We used a machine-learned model to estimate what the named method would give for every value below; these are not calculations or measurements. Some random noise has been added.

Within ML-predicted HSE06 hybrid DFT, the binding energy (positive if they attract) (between neutral defects) for the Mn interstitial adjacent to the Mn interstitial in Ge comes to 2.6 eV.
The predicted interstitial trapping energy for the titanium interstitial trapped by a vacant site bordered by two As in substitutional positions in silicon-I (remark: all defects neutral), using ML-predicted HSE06 hybrid DFT, is 2.29 eV.
For the S-Co pair (S(i)–Co(i)) in zinc-blende Si0.5Ge0.5 (F-43m, alloy with ordered site occupancy), the ML-predicted HSE06 hybrid DFT E_b (neutral defects, isolated defects minus complex) is about 1.5 eV.
Estimated E_bind (energy cost of separating the pair) for neutral defects for Fe on Ge's site next to Ga on Ge's site in diamond-cubic Ge (Fd-3m) (ML-predicted HSE06 hybrid DFT): 0.2 eV.
Checked the ML-predicted HSE06 hybrid DFT E_bind (isolated defects minus complex) for neutral pair from neutral constituents for Br on Ge's site next to Mn on Si's site in zinc-blende SiGe (F-43m, an ordered alloy) and got 2.4 eV.
System: one nickel atom in an interstitial position added to a complex of one vacancy and two Zn on adjoining lattice sites in Si (elemental silicon); functional: ML-predicted HSE06 hybrid DFT; interstitial detachment energy (cost of moving the added interstitial far from the cluster, all species neutral): 2.01 eV.
Note on a Co<sub>Si</sub>-Mo<sub>Si</sub> pair in Si-I: binding energy (positive if they attract) (between neutral defects) with ML-predicted HSE06 hybrid DFT is 1.3 eV.
ML-predicted HSE06 hybrid DFT predicts the stepwise interstitial binding energy for the Zr_i defect added to the dopant-decorated vacancy As3V in diamond-cubic Ge (#227) (remark: all defects neutral) to be about 2.28 eV.
In the ML-predicted HSE06 hybrid DFT description of the hafnium interstitial attached to a monovacancy with three Al substituted in its first shell in diamond-cubic Ge (Fd-3m), the trapping energy (energy released when the neutral cluster binds one more neutral interstitial) is about 1.62 eV.
The entry for Bi on Ge's site next to interstitial Pt in zinc-blende SiGe (F-43m, an ordered alloy) records the ML-predicted HSE06 hybrid DFT E_bind for neutral defects (positive = bound) as about 0.44 eV.
In ML-predicted HSE06 hybrid DFT, the E$_{bind}$ for neutral defects (positive means attraction) associated with the Sr–Ni complex (Sr$_{\mathrm{Ge}}$–Ni$_{\mathrm{i}}$) in zinc-blende Si$_{0.5}$Ge$_{0.5}$ (ordered mixed crystal) is 2.2 eV.
The ML-predicted HSE06 hybrid DFT prediction for the binding energy Eb (neutral defects, energy released on pairing) of the C–Li complex (C_{i}–Li_{Si}) in zincblende SiGe (an ordered alloy) is about 2.2 eV.
With exchange and correlation described by ML-predicted HSE06 hybrid DFT, the pairing energy (neutral pair from neutral constituents, positive means attraction) for Se on Ge's site next to interstitial Pt in diamond-cubic Ge (Fd-3m) is 1.0 eV.
The short answer is that the ML-predicted HSE06 hybrid DFT binding energy (positive if they attract) (between neutral defects) for the Hf(Si)–Au(i) complex in zinc-blende Si0.5Ge0.5 (#216, ordered alloy) is about 2.64 eV.
